A P$_\text{Se}$ center in Cs$_3$VSe$_4$ (#62) was studied in an ML model of the study of a defect (r2SCAN, against HSE06's band edges, with one trapped carrier's self-interaction removed) (remark: further charges may be stable), where its formation energy of the defect with the Fermi level at mid-gap, under growth conditions that favour it equals 1.23 eV.
Within ML-r2SCANh, CaGa$_2$Gd$_2$O$_7$ (#63) is found to have an ε(0) of 24.6.
Within ML-r2SCAN+rVV10, amorphous TiHf (atomic ratio Ti:Hf = 80:20, density 2.943 g/cm³) (remark: a learned potential made the glass) is found to have a formation energy relative to the pure elements of 0.29 eV/atom.
Within ML-r2SCAN+rVV10, amorphous Ta–As (43 at.% Ta and 57 at.% As) (remark: a learned potential made the glass) is found to have a Young's modulus of 97 GPa.
Within ML-BEEF-vdW, on RPBE's structures, the (100) surface of Ba7CaSm2Se2O17 (C2/m) is found to have an E$_{ads}$ of CH$_3$ (BEEF-vdW) of 0.68 eV.
Within ML-r2SCAN on a learned potential's paths, vacancy-mediated Si self-diffusion in Ti$_8$SnSi$_7$ (#2) (path: the easiest) is found to have an E$_{mig}$ of 0.94 eV.
A V$_\text{N}^{0}$ center in ScTi$_3$N$_4$ (#166) (N-rich conditions) was studied in ML-DFT (r2SCAN), where its formation energy equals 3.31 eV.
F-43m ZnTe(110) on R-3m RbTmO2(0001) was studied in ML-r2SCAN+rVV10 (remark: this method failed a lab check), where its ideal work of separation (W$_{sep}$) equals 0.23 J/m².
Within ML-DFT (r2SCAN), Bi$_2$ZnSnO$_8$ (#15) is found to have a modulus of rigidity (G) of 61 GPa.
Within ML-r2SCAN+rVV10, GaAlS$_3$ (#159) is found to have a formation energy of -1.02 eV/atom.
Within ML-r2SCAN+rVV10 with HSE06 band edges, TmOI(001) (P4/nmm) contacted by PtSn(10-10) (P6$_3$/mmc) (remark: this method failed a lab check; 4f levels left out) is found to have an n-type Schottky barrier of 1.59 eV.
CaLu$_4$ZrN$_6$ (#174) was studied in ML-DFT (r2SCAN), where its optical permittivity ε$_{opt}$ equals 8.4.